A fitted model's guesses for materials that may not exist.

We ran ML-r2SCAN+rVV10 on the (20-1) face of PSe2 [C2/m, No. 12] (from the bulk band edges) and found that its VBM depth below vacuum is 5.11 eV.
When the (210) surface of CuMn2O4 [P4122] (from the bulk band edges) is calculated with ML-DFT-HSE06, the VBM depth below vacuum is 5.81 eV.
We ran ML-DFT-HSE06 on the (310) surface of PbPdF5 [C2/c] (from the bulk band edges) and found that its VBM depth below vacuum is 7.99 eV.
When the (102) face of SrCuSeF [P4/nmm, No. 129] (from the bulk band edges) is calculated with ML-DFT-HSE06, the VBM depth below vacuum is 4.22 eV.
When the (211) face of Ca2TaMoO6 [Fm-3m, No. 225] (from the bulk band edges) is calculated with ML-r2SCAN+U, the VBM depth below vacuum is 4.16 eV.
We ran ML-DFT-HSE06 on the (100) surface of Cd7Cu6Si3Se8S8 [C2] (from the bulk band edges) and found that its VBM depth below vacuum is 5.62 eV.
We ran ML-DFT-HSE06 on the (111) face of Rb2ZrCl6 [Fm-3m, No. 225] (from the bulk band edges) and found that its VBM depth below vacuum is 7.66 eV.
When the (111) face of FeRh2Se4 [Fd-3m, No. 227] (from the bulk band edges) is calculated with ML-DFT-r2SCAN, the VBM depth below vacuum is 5.28 eV.
When the (010) face of GdTe6H6IrRu3 [I222, No. 23] (from the bulk band edges) is calculated with ML-DFT-r2SCAN, the VBM depth below vacuum is 4.68 eV.
We ran ML-DFT-HSE06 on the (11-1) face of RuSF2 [C2/m, No. 12] (from the bulk band edges) and found that its VBM depth below vacuum is 7.03 eV.
When the (001) surface of Sr2NiTeO6 [C2/m] (from the bulk band edges) is calculated with ML-DFT-HSE06, the VBM depth below vacuum is 5.68 eV.
We ran ML-DFT-HSE06 on the (130) face of Cs3BiTe3 [C2/c, No. 15] (from the bulk band edges) and found that its VBM depth below vacuum is 4.12 eV.
When the (111) face of Zn2YSbO6 [Fm-3m, No. 225] (from the bulk band edges) is calculated with ML-DFT-r2SCAN, the VBM depth below vacuum is 6.15 eV.
When the (110) surface of Gd2W2O9 [Pbcn] (from the bulk band edges) is calculated with ML-DFT-r2SCAN, the VBM depth below vacuum is 7.30 eV.
We ran ML-DFT-r2SCAN on the (001) face of AgPS3 [P21/c, No. 14] (from the bulk band edges) and found that its VBM depth below vacuum is 6.14 eV.
We ran ML-DFT-r2SCAN on the (100) face of Bi2SbAsO8 [P21, No. 4] (from the bulk band edges) and found that its VBM depth below vacuum is 6.45 eV.